ML estimates for real and hypothetical materials (not simulated directly):

Within ML-r2SCAN+rVV10, CaTlRbCl6 (space group R3c, no. 161) is found to have an average electron effective mass of 1.2 m₀.
Within ML-r²SCAN, ZnAg2Br4 (space group Fd-3m, no. 227) is found to have an average electron effective mass of 0.25 m₀.
Within ML-r2SCAN+rVV10, C5H4AgF3Cl2O3Se (space group C2/c, no. 15) is found to have an average electron effective mass of 4 m₀.
Ni4As4S7O7 (space group P1, no. 1) was studied in ML-r2SCAN+U, where its average electron effective mass equals 5 m₀.